Estimates from a network trained on simulations for materials that may not exist.

a Ba3Tm5PoClO12(001) slab (Pnma, no. 62) (from the bulk band edges) was studied in ML-DFT (r2SCAN) (remark: 4f levels left out), where its ionization energy equals 4.44 eV.
Al–Si–Ta–O glass (14.4 at.% Al, 11.7 at.% Si, 8.2 at.% Ta and 65.6 at.% O) was studied in an ML model of a learned potential, where its density equals 3.77 g/cm³.
Within ML-DFT (r2SCAN), Na8La4Ni2Au5I3 (I-4, no. 82) is found to have an estimated band gap of 0.00 eV.
Ba2Sr4Ti3O12 (Amm2, no. 38) was studied in ML-G0W0@HSE06 with spin-orbit coupling, where its estimated band gap equals 4.33 eV.
La4GaSiAu4 (P-62m, no. 189) was studied in ML-DFT (r2SCAN), where its formation energy equals -0.86 eV per atom.
TaTe glass (atomic ratio Ta:Te = 48:52) was studied in ML-r²SCAN+rVV10 (remark: a learned potential made the glass), where its density equals 9.55 g/cm³.
Within an ML model of a dielectric-dependent hybrid + SOC, β-Al0.75In0.5Ga0.75O3/β-AlGaO3, pseudomorphic on β-Al2O3(−201) (remark: this method failed a lab check) is found to have a hole barrier from the first layer into the second of 0.61 eV.
Within ML-HSE06 + SOC, MgxZn1−xO (x = 0.25)/InN, pseudomorphic on GaN(10−10) (remark: this method failed a lab check) is found to have an electron barrier from the first layer into the second of -1.23 eV.
Within ML-r²SCAN+rVV10, the Ag (110)/BaGeO3 (001) interface (remark: this method failed a lab check) is found to have a work of separation of 0.67 J/m².
Within ML-r²SCAN with HSE06's shift, Si–In–Zr–O glass (16.1 at.% Si, 9.8 at.% In, 9.1 at.% Zr and 65 at.% O) (remark: a learned potential made the glass; this method failed a lab check) is found to have an estimated Tauc gap of 4.80 eV.
A P atom occupying a C lattice site (P_C) in Y4C7 (P2_1/c, no. 14) was studied in ML-r²SCAN with HSE06 band edges (remark: further charges may be stable), where its transition level above valence band (+1/0) equals 0.74 eV.
Within ML-r²SCAN+U, Ba2Ni(BO3)2 (C2/m) is found to have a bulk modulus of 95 GPa.
Within an ML model of a dielectric-dependent hybrid + SOC, KxNa1−xTaO3 (x = 0.5)/SrZrO3, pseudomorphic on LaScO3(001) (remark: this method failed a lab check) is found to have a hole barrier from the first layer into the second of 0.45 eV.
Fe3Si in contact with GaAs (110) was studied in ML-DFT (r2SCAN), where its interface energy equals 2.14 J/m².
Within ML-DFT (r2SCAN), Ba2Au4AgSi3 (P-4m2, no. 115) is found to have an estimated band gap of 0.00 eV.
Within an ML model of a learned potential, amorphous Ge25Te75 is found to have a density of 5.33 g/cm³.
Within ML-DFT (r2SCAN), ordered FeSi0.5Ge0.5Ag2Se4 (Pmn2_1, no. 31) (remark: without LO-TO splitting) is found to have a highest zone-center phonon of 390 cm⁻¹.
Within ML-DFT (r2SCAN), amorphous In63Sn20Zn17 oxide (remark: a learned potential made the glass) is found to have a static dielectric constant of 15.7.
Within ML-DFT (r2SCAN), Ba3Si2Ag6PtF24 (R-3, no. 148) is found to have a hole mass of 23.1 m_e.
N on O's site in ZnSc2O4 (Fd-3m) was studied in ML-hybrid DFT (HSE06) (remark: further charges may be stable), where its transition level above valence band (+1/0) equals 1.44 eV.
Within ML-DFT (r2SCAN), an Ag4Te2S(11-1) slab (C2/m, no. 12) is found to have a surface energy of 0.22 J/m².
Within ML-HSE06 + SOC, GaP/AlxGa1−xN (x = 0.5625), pseudomorphic on Al0.1875Ga0.8125N(0001) (remark: this method failed a lab check) is found to have an electron barrier from the first layer into the second of 0.50 eV.
Within ML-DFT (r2SCAN), ScHf4C3N2 (R-3m) is found to have a shear modulus of 197 GPa.
An Ag vacancy defect (v_Ag) in AgZn2AsS4 (I-42m, no. 121) was studied in ML-hybrid DFT (HSE06) (remark: further charges may be stable), where its transition level above valence band (0/-1) equals 0.11 eV.